* Bi2La8O15 [P-1]: ML-r2SCAN shifted to the HSE06 gap with spin–orbit coupling refractive index extrapolated to infinite wavelength 2.07
* Ba2YOsO6 [Fm-3m, no. 225]: ML-r2SCAN shifted to the HSE06 gap refractive index extrapolated to infinite wavelength 2.23
* LaMn2ZrO6 [R3, no. 146]: ML-r2SCAN+U shifted to the HSE06 gap refractive index extrapolated to infinite wavelength 2.40
* SnAt2 [P-3m1, no. 164]: ML-r2SCAN+rVV10 shifted to the HSE06 gap refractive index extrapolated to infinite wavelength 2.97
* FrCs12K3Rb8As8 [P3m1, no. 156]: ML-r2SCAN+rVV10 shifted to the HSE06 gap refractive index extrapolated to infinite wavelength 2.58
* BaTe3O8 [P4_2/m, no. 84]: ML-r2SCAN shifted to the HSE06 gap refractive index extrapolated to infinite wavelength 2.13
* Cu2GeO3 [Cmc2_1, no. 36]: ML-r2SCAN shifted to the HSE06 gap refractive index extrapolated to infinite wavelength 2.15
* NpCd10P3I6Cl6 [R-3m]: ML-r2SCAN+rVV10 shifted to the HSE06 gap refractive index extrapolated to infinite wavelength 2.25
* CaCdS2 [P-4m2, no. 115]: ML-r2SCAN+rVV10 shifted to the HSE06 gap refractive index extrapolated to infinite wavelength 2.08
* Ca3Y2UN6 [C2/m]: ML-r2SCAN shifted to the HSE06 gap refractive index extrapolated to infinite wavelength 2.52
* Li4PbCrO6 [C2, no. 5]: ML-r2SCAN shifted to the HSE06 gap refractive index extrapolated to infinite wavelength 2.10
* Cs3Ca2NpSe6 [C2/m, no. 12]: ML-r2SCAN+rVV10 shifted to the HSE06 gap refractive index extrapolated to infinite wavelength 2.34